Surrogate-model predictions

With estimated r2SCAN+rVV10, we obtain for TaSi2 (0001) grown on Mg2PN3 (100) (remark: this method failed a lab check: work of separation) a work of separation per unit area of 1.41 J/m2.
With estimated r2SCAN+rVV10, we obtain for KMgF3 (100) grown on AgLaOS (102) a work of separation per unit area of 1 J/m2.
With estimated r2SCAN+rVV10, we obtain for Fm-3m LaSe(100) on R-3m LiRhO2(10-14) (remark: this method failed a lab check: work of separation) a work of separation per unit area of 2.65 J/m2.
Calculations on LuIr2 (111) grown on Mo2C (010) with estimated r2SCAN+rVV10 yield a work of separation per unit area of 4.64 J/m2.
With estimated r2SCAN+rVV10, we obtain for ZrNi3 (0001) grown on Au (111) a work of separation per unit area of 3.31 J/m2.
With estimated r2SCAN+rVV10, we obtain for Pnnm Zr2Se(010) on Fm-3m AcH2(111) a work of separation per unit area of 1.65 J/m2.
Calculations on LaMg2 (111) grown on HfSi2 (010) with estimated r2SCAN+rVV10 yield a work of separation per unit area of 2.65 J/m2.
Calculations on CeO2 (110) grown on BeF2 (01-11) with estimated r2SCAN+rVV10 yield a work of separation per unit area of 0.95 J/m2.
Calculations on MoSi2 (110) grown on SnTe (111) with estimated r2SCAN+rVV10 (remark: this method failed a lab check: work of separation) yield a work of separation per unit area of 1.16 J/m2.
With estimated r2SCAN+rVV10, we obtain for Fd-3m Ge(100) on Pnma Sb2Se3(101) a work of separation per unit area of 1.03 J/m2.
With estimated r2SCAN+rVV10, we obtain for TiAl(101) on N-ended Ta2N(0001) (ε-Fe2N structure) (remark: this method has passed no lab check, and failed one on pairs that react) an interface separation energy of 3.73 J/m2.
Calculations on Pm-3m PrHg(110) on C2/m NbSb2(20-1) with estimated r2SCAN+rVV10 yield a work of separation per unit area of 1.86 J/m2.
Calculations on Cr3C2 (001) grown on PdCoO2 (0001) with estimated r2SCAN+rVV10 yield a work of separation per unit area of 5.27 J/m2.
Calculations on Pm-3m TiRe(100) on R-3m RbLuO2(10-14) with estimated r2SCAN+rVV10 (remark: this method failed a lab check: work of separation) yield a work of separation per unit area of 1.25 J/m2.
Calculations on ScN (100) grown on BeO2H2 (001) with estimated r2SCAN+rVV10 yield a work of separation per unit area of 0.79 J/m2.
Calculations on LaS (100) grown on Re (10-10) with estimated r2SCAN+rVV10 yield a work of separation per unit area of 2.16 J/m2.